Q: What does ML-r²SCAN+rVV10 give for the osmium(0001)/single-layer indium monoselenide contact?
A: The energy per unit area to separate the interface into unrelaxed slabs is 2.15 J/m^2.